Estimates, from a fitted model

# ML-estimated band gap energy [eV]
ZrEr2O5 is 5.02
InCuSe1.1S0.9 is 1.18
MnCaK3N3 is 0.98
Br0.92Cl0.08 is 2.07
Sc0.97Sm0.03CuCa0.01O2 is 3.92
Ge0.3Si0.7O2 is 7.32
MoCo4FeO8 is 1.50
Ce2CaTe4 is 1.38
In2K3P3S12 is 2.63
RbSbS2O7 is 4.62
Mg2BaN2 is 2.32
CsTaS3 is 1.15
Mo0.85Ru0.15ZrO4 is 1.70
Ba2SbAsSe4.85S0.15 is 1.40
InSb0.3P0.7 is 0.82
FeSiNbO6 is 2.45